Machine-learning estimates, not calculations

[estimated hybrid DFT (HSE06)] quartz (O2Si) (P3221), Sc–Zr defect pair (Sc_Si–Zr_Si): association energy for (Sc_Si-Zr_Si)^{-} formed from Sc_Si^{-} + Zr_Si^{0} (> 0 is attractive) = -0.18 eV
[ML-estimated hybrid DFT (HSE06)] wurtzite GaN, Re–Si defect pair (Re_Ga–Si_N): association energy for (Re_Ga-Si_N)^{2+} formed from Re_Ga^{2+} + Si_N^{0} (> 0 is attractive) = 1.75 eV